{"compound": "interface of K0.5Ag0.5Ta0.5Nb0.5O3 with PbHf0.25Ti0.75O3, (001) orientation, at the in-plane lattice constant of SrTiO3", "method": "an ML model of a dielectric-dependent hybrid + spin-orbit coupling", "remark": "this method failed a lab check", "VBO (K0.5Ag0.5Ta0.5Nb0.5O3 − PbHf0.25Ti0.75O3) [eV]": -0.70}
{"compound": "BaTiO3/LaAl0.5Sc0.5O3 on SrTiO3(001)", "method": "an ML model of a dielectric-dependent hybrid + spin-orbit coupling", "remark": "this method failed a lab check", "VBO (BaTiO3 − LaAl0.5Sc0.5O3) [eV]": 0.37}